Calculated results with some random noise added

Compound & Symmetry & Case & Method & Remark & Result \\
\hline
4H-SiC & P63mc & nearest-neighbor pair of nitrogen at a carbon site and fluorine substituting for carbon & approximate HSE06 & - & binding energy (positive if they attract) (Fermi level at the conduction band's bottom) 1.3 eV \\
Si & Fd-3m & H migration by the interstitial mechanism, diamond-cubic, charge +1 & approximate r2SCAN & - & migration barrier (in all three dimensions) 0.24 eV \\
baddeleyite-type HfO2 & - & Sn atom occupying a Hf site next to an Y_Hf substitution & approximate HSE06 & - & energy gain upon Sn_Hf(0) + Y_Hf(-1) → Sn_Hf–Y_Hf(-1) 0.13 eV \\
sapphire (Al2O3) & - & 1NN complex of substitutional Zr on the Al site with Ga occupying one Al site & approximate HSE06 & some electrons of Ga_Al–Zr_Al(-2) may be the host's own; some electrons of Ga_Al(-2) may be the host's own & charge-conserving binding energy for Ga_Al(-2) + Zr_Al(0) → Ga_Al–Zr_Al(-2) 1.51 eV \\